crystal & method & remark & hole barrier [eV] \\
\hline
hexagonal BN (0001) contacted by Mo$_3$B$_2$ (100), lattice match 2 & ML-r2SCAN+rVV10 with HSE06 band edges & this method failed a lab check & 3.4 \\